Machine-learning estimates, not calculations

## Hf1 O2 (space group Pca21, orthorhombic), defect pair of Sc on the Hf site and Lu on the Hf site
estimated HSE results
remark: shallow levels aren't counted
transition level above valence band (+2/+1): 0.41 eV